Surrogate-model predictions

α-quartz SiO2, complex formed by a Na interstitial and a missing O atom (Na_i–V_O); ML-HSE06 hybrid DFT (remark: shallow levels aren't counted); transition level ε(3+/+) measured down from the CBM: 6.13 eV
α-quartz GeO2 (P3121), Ca on Ge's site next to Ge on O's site; surrogate HSE06 hybrid DFT (remark: shallow levels aren't counted); transition level ε(0/-) measured down from the CBM: 1.36 eV